Neural-network predictions for materials that may not exist (not calculations).

| formula | space group | case | functional | remark | result |
|---|---|---|---|---|---|
| Tl(0001)/Nb2O5(110) (B-type pentoxide type) interface | - | - | ML-r2SCAN+rVV10 | this method failed a lab check | separation work 0.58 J m-2 |
| Nd2TiMnO6 | C2/m | - | ML-DFT-r2SCAN | - | shear elastic modulus 66 GPa |
| a-Si0.67Al0.27Sr0.06O1.547N0.172 | - | - | an ML model of a learned potential | - | mass per unit volume 2.58 g cm⁻³ |
| SrAg2GaSi | I4mm | - | ML-DFT-r2SCAN | - | Drude plasma frequency 5.50 eV |
| RbK2Ho(VO4)2 | C2 | - | ML-DFT-r2SCAN | - | low-frequency dielectric constant 10.2 |
| amorphous 87La2O3·13Nb2O5 | - | - | ML-DFT-r2SCAN | a learned potential made the glass | static relative permittivity ε_r 26.4 |
| SrRh6B4 | P6/mmm | B and Sr on each other's sites, charge: 0 | ML-DFT-r2SCAN | - | site-exchange energy for two neighboring atoms 6.17 eV |
| amorphous 29.5Y2O3·19.7La2O3·36.1SiO2·14.8Ta2O5 | - | - | ML-DFT-r2SCAN | a learned potential made the glass | formation energy -3.45 eV per atom |
| amorphous Si74Al17Zr9 oxide | - | - | ML-r2SCAN+rVV10 | a learned potential made the glass | density (d) 2.53 g cm⁻³ |
| La2PdTe | Cmcm | - | ML-r2SCAN+rVV10 | - | predicted band gap 0.00 eV |
| RbMoO(PO4)Br | P4/nmm | - | ML-r2SCAN+U | without LO-TO splitting | maximum zone-center phonon frequency (no LO-TO splitting) 1165 1/cm |
| La2GePdO4 | P4/mmm | - | ML-DFT-r2SCAN | - | shear elastic modulus 48.2 GPa |
| La2RhGa3 | Cm | - | ML-DFT-r2SCAN | - | shear elastic modulus 24.0 GPa |
| Mg2Mn3O8 | Pmn21 | - | ML-r2SCAN+U | - | electron effective mass 2.06 m_0 |
| Ru2Si contact on c-BN(110) | - | - | ML-DFT-r2SCAN | - | interface energy 3.84 J m-2 |
| Sn(110) on WP2(111) | - | - | ML-r2SCAN+rVV10 | this method failed a lab check | ideal work of separation (W_sep) 1.66 J m-2 |
| Na2NiWO6 | Fm-3m | (111) surface | ML-DFT-r2SCAN | - | E_surf 1.14 J m-2 |
| junction between PbHf0.25Sn0.75O3 and PbSnO3 grown on Ba0.5Pb0.5Sn0.5Ti0.5O3(001) | - | - | an ML model of a dielectric-dependent hybrid+SOC | this method failed a lab check | conduction band offset (PbSnO3 relative to PbHf0.25Sn0.75O3) -0.52 eV |
| In(101)/LiNbO3(11−20) (lithium niobate type) interface | - | - | ML-r2SCAN+rVV10 with HSE06 band edges | - | E_c − E_F at the interface 0.58 eV |
| hexagonal MoS2(0001)/Si(111) interface | - | - | ML-r2SCAN+rVV10 with HSE06 band edges | - | valence band offset (MoS2 relative to Si) -0.08 eV |
| junction between Sr0.5Pb0.5SnO3 and KTa0.25Nb0.75O3 grown on SrTiO3(001) | - | - | an ML model of a dielectric-dependent hybrid+SOC | this method failed a lab check | conduction band offset (KTa0.25Nb0.75O3 relative to Sr0.5Pb0.5SnO3) -1.04 eV |
| Y0.6Ge0.4O2 gate dielectric on Ge | - | - | ML-r2SCAN with hybrid band edges | a learned potential made the glass; this method failed a lab check | electron tunneling barrier 2.15 eV |
| Ag2HgSnS2Se2 | P1 | (010) surface | ML-r2SCAN+rVV10 | - | E_surf 0.38 J m-2 |
| Y3Au2 contact on GaN(000-1) | - | - | ML-DFT-r2SCAN | - | interface energy 0.14 J m-2 |
| (001) Ca2ScAu2 surface | Immm | - | ML-RPBE | - | E_ads(C) from RPBE 2.96 eV |
| (010) Ba9SrCa2F24 surface | P1 | from the bulk band edges | ML-DFT-r2SCAN | - | ionisation energy 7.29 eV |
| α-Cr | - | isolated Nb impurity | ML-DFT-r2SCAN | - | heat of solution with respect to the pure elemental solute 0.77 eV |
| ScFe4Ru2Pt2 | Cmcm | - | ML-DFT-r2SCAN | - | shear elastic modulus 68 GPa |
| amorphous Zn70In24Ge6 oxide | - | - | ML-DFT-r2SCAN | a learned potential made the glass | static relative permittivity ε_r 13.3 |
| SrLaAuSe2S | Cmcm | Se vacancy, in the growth that favours it most | ML-r2SCAN+rVV10 with HSE06 band edges | further charges may be stable | formation energy for E_F in the middle of the band gap 2.05 eV |
| Ca4Ga2As2S3 | R-3m | - | ML-DFT-r2SCAN | without LO-TO splitting | maximum zone-center phonon frequency (no LO-TO splitting) 313 1/cm |
| Er2Zn(SO4)2(TeO3)2 | P-1 | - | ML-DFT-r2SCAN | without LO-TO splitting | maximum zone-center phonon frequency (no LO-TO splitting) 1176 1/cm |